Surrogate-model predictions

When Ta atom at an interstitial site, q = +3 in SiC [P63mc] (4H) is calculated with ML-HSE06, the diffusion barrier is 2.09 eV.
When Mn on the Al sublattice directly beside the Al vacancy in θ-Al2O3 is calculated with ML-HSE06, the binding energy of the -4 complex is -1.37 eV.
When Cr_Si–V_Si pair [0] in silicon is calculated with estimated HSE06, the migration energy is 1.6 eV.
We ran ML-HSE06 on substitutional Si on the Hf site immediately neighbouring Fe substituting for Hf in polar orthorhombic HfO2 and found that its defect-pair binding energy for Fe_Hf(0) + Si_Hf(+1) → Fe_Hf–Si_Hf(+1) is 0.39 eV.